- In$_4$IrSr (Pmma): ML-r²SCAN Drude plasma energy ħΩ_p 3.48 eV
- Ge$_3$N$_3$Y (P2$_1$3): ML-r²SCAN ε(0) 20.4
- a-Ti$_{0.51}$Zr$_{0.37}$Nb$_{0.12}$O$_{2.06}$: ML-r²SCAN+rVV10 (remark: a learned potential made the glass) per-atom formation energy -3.38 eV atom⁻¹
- Bi$_3$GdO$_6$ (I-42m): ML-PBE0 estimated E$_{gap}$ 3.82 eV
- ordered Sr$_{0.75}$Ca$_{0.25}$FeO$_3$ (Amm2): ML-r²SCAN+U Drude plasma energy ħΩ_p 2.79 eV
- AgBiCoF$_6$ (10-10) surface (P-31c), from the bulk band edges: ML-r²SCAN+U VBM depth below vacuum 5.88 eV
- Fe$_2$O$_7$Pt$_2$ (211) surface (Fd-3m): ML-r²SCAN VBM depth below vacuum 5.90 eV
- AlN (P6$_3$mc), Al-site Fe, in the growth limit that most favours this defect: ML-r²SCAN with HSE06 band edges (remark: further charges may be stable) defect formation energy with E$_F$ halfway between the VBM and CBM 1.46 eV
- BRe (131) surface (Cmcm): an ML model of the study of adsorption in HSE06 (starting from r²SCAN's structures) E$_{ads}$ of OH (HSE06) -0.73 eV
- Ba2RhTaO6 (Fm-3m): ML-HSE estimated E$_{gap}$ 3.10 eV
- AgGaHg$_2$O$_4$ (I-42m): ML-r²SCAN (remark: without LO-TO splitting) maximum zone-center phonon frequency (no LO-TO splitting) 608 cm-1
- ZrSe5 (P4/n): ML-r²SCAN r2SCAN high-frequency relative permittivity 11.8
- In$_{0.5}$Al$_{0.1875}$Ga$_{0.3125}$As/Ga$_{0.5625}$In$_{0.4375}$As interface on a (110) InP substrate: ML-HSE06+SOC (remark: this method failed a lab check) ΔE$_c$ (In$_{0.4375}$Ga$_{0.5625}$As relative to In$_{0.5}$Al$_{0.1875}$Ga$_{0.3125}$As) -0.19 eV
- WTc2Ge (Fm-3m), (331) surface: ML-r²SCAN work function 4.57 eV
- Zn2InAlO5 (P63/mmc): ML-r²SCAN m$_h$* 2.86 m0
- Al$_3$Ca$_2$Ge$_5$ (Ibam): ML-r²SCAN modulus of elasticity in shear 18.6 GPa